1. In0.25Al0.125Ga0.625As/Al0.0625Ga0.9375As0.4375P0.5625 on Si0.25Ge0.75(001): ML-HSE06 + spin-orbit coupling (remark: this method failed a lab check) electron barrier from the first layer into the second 0.33 eV
2. K3SiS3 (I-4): ML-r2SCAN and r2SCAN+rVV10 static dielectric constant 7.3
3. Ca10CoSnSb4 (I422, No. 97): ML-r2SCAN formation energy -0.86 eV/atom
4. Sr4Nd2Cu6O13 (Pmmm, No. 47): ML-r2SCAN bulk modulus 128 GPa
5. amorphous Ti82Te13Ba5 oxide: ML-r2SCAN+rVV10 (remark: a learned potential made the glass) density 4.29 g/cm³
6. C2H6MnS6P2 (P-1, No. 2): ML-r2SCAN+rVV10 mean electron effective mass 4.1 m_e
7. amorphous Al43Sc33As24 oxide: ML-r2SCAN (remark: a learned potential made the glass) estimated gap with tail states 3.86 eV
8. GaBON glass (29.3 at.% Ga, 13.8 at.% B, 41.6 at.% O and 15.4 at.% N): ML-r2SCAN with HSE06's shift (remark: a learned potential made the glass; this method failed a lab check) estimated Tauc gap 3.74 eV
9. P42/mnm IrO2(100) on C2/m Ta2Te3(20-1), fit 2: ML-r2SCAN+rVV10 (remark: this method failed a lab check) work of separation 0.59 J/m²
10. As-Te-Sb-Se glass (22 at.% Te, 18 at.% Sb and 13 at.% Se, balance As): ML-r2SCAN+D3 (remark: a learned potential made the glass) formation energy 0.06 eV/atom
11. Hf2Zn2In (Cmmm, No. 65): ML-r2SCAN formation energy -0.27 eV/atom
12. Cs2CuP (Cmcm, No. 63), O substituting for P, defect formation energy minimized over growth conditions: ML-r2SCAN+rVV10 with HSE06 band edges (remark: further charges may be stable) formation energy with Fermi level in mid gap 1.87 eV